Calculated results with some random noise added

| Compound | Space group | Case | Theory | Remark | Result |
|---|---|---|---|---|---|
| Ga2O3 | C2/m | Mg migration by the interstitial mechanism, β-phase, charge +2 | approximate HSE06 | - | ΔEm ([0 1 0] direction) 0.56 eV |
| InP | F-43m | Ti migration by the interstitial mechanism, zinc-blende, charge +2, unpaired electrons: 2 | approximate r²SCAN | - | ΔEm for 3D migration 1.14 eV |
| zinc selenide (ZnSe) | - | As_{i} migration, 1- charge state | approximate r²SCAN | In r2SCAN, at the highest saddle, a mostly filled level lies 0.18 eV above the host's conduction edge, so with that method's gap the defect may not hold this charge there | ΔEm for 3D migration 0.45 eV |
| zinc blende boron arsenide | - | Ta_{i} migration, neutral charge state, unpaired electrons: 1 | approximate r²SCAN | - | ΔEm for 3D migration 3.44 eV |
| α-quartz germanium dioxide | - | interstitial vanadium diffusion, 2+ charge state, unpaired electrons: 3 | approximate HSE06 | - | ΔEm ([0 0 1] direction) 0.12 eV |
| bixbyite scandium oxide | - | Va_{Sc}-mediated La_{Sc} diffusion, 3- charge state | approximate r²SCAN | - | ΔEm for 3D migration 2.42 eV |
| polar orthorhombic hafnium oxide | - | Ru_{i} migration, 1+ charge state, unpaired electrons: 1 | approximate r²SCAN | - | ΔEm ([0 0 1] direction) 1.9 eV |
| diamond-cubic carbon | - | Ti_{i} migration, neutral charge state | approximate r²SCAN | - | ΔEm for 3D migration 1.67 eV |
| BN | F-43m | H migration by the interstitial mechanism, zinc-blende, charge -1 | approximate HSE06 | - | ΔEm for 3D migration 1.8 eV |
| GaN | P63mc | Ta migration by the interstitial mechanism, wurtzite, charge +2, unpaired electrons: 1 | approximate r²SCAN | - | ΔEm for migration in the (0 0 1) plane 1.27 eV |
| hcp titanium | - | Va_{Ti}-mediated Cu_{Ti} diffusion | approximate r²SCAN | - | ΔEm for migration in the (0 0 1) plane 0.85 eV |
| AlN | P63mc | Cl migration by the interstitial mechanism, wurtzite, charge -1 | approximate r²SCAN | r2SCAN's barrier changed by +0.32 eV from the smaller supercell to the larger, so it may not be converged in the cell's size | ΔEm for migration in the (0 0 1) plane 1.22 eV |
| rutile titanium dioxide | - | Au_{i} migration, 1+ charge state | approximate r²SCAN | - | ΔEm ([0 0 1] direction) 0.76 eV |
| zinc oxide (ZnO) | - | B_{i} migration, 3+ charge state | approximate HSE06 | - | ΔEm for migration in the (0 0 1) plane 1.35 eV |
| orthorhombic disilicon dinitride oxide | - | Ni_{i} migration, 1+ charge state, unpaired electrons: 1 | approximate r²SCAN | - | ΔEm ([0 0 1] direction) 0.36 eV |
| ordered zinc blende GeSi | - | Cr_{i} migration, 1+ charge state, unpaired electrons: 5 | approximate r²SCAN | - | ΔEm for 3D migration 0.83 eV |
| zircon-type hafnium silicate | - | Pt_{i} migration, neutral charge state | approximate r²SCAN | - | ΔEm ([0 0 1] direction) 0.09 eV |
| rhombohedral lithium tantalate | - | La_{i} migration, 3+ charge state | approximate r²SCAN | - | ΔEm for migration in the (0 0 1) plane 5.6 eV |
| zinc blende ZnS | - | As_{i} migration, 1- charge state | approximate HSE06 | - | ΔEm for 3D migration 1.03 eV |
| β-silicon nitride | - | He_{i} migration, neutral charge state | approximate HSE06 | - | ΔEm ([0 0 1] direction) 0.04 eV |
| bixbyite yttrium oxide | - | Va_{Y}-mediated B_{Y} diffusion, 3- charge state | approximate r²SCAN | - | ΔEm for 3D migration 2.47 eV |
| CdTe | F-43m | Mg migration by the interstitial mechanism, zinc-blende, charge +2 | approximate r²SCAN | - | ΔEm for 3D migration 0.49 eV |
| monoclinic zirconia | - | Ga_{i} migration, 3+ charge state | approximate r²SCAN | - | ΔEm for migration in the (1 0 0) plane 2.02 eV |
| rhombohedral yttrium oxyfluoride | - | Va_{Y}-mediated Zr_{Y} diffusion, 2- charge state | approximate r²SCAN | In r2SCAN the search met a form with two or more host atoms on other elements' sites, 3.0 eV under the path's top | ΔEm for migration in the (0 0 1) plane 3.32 eV |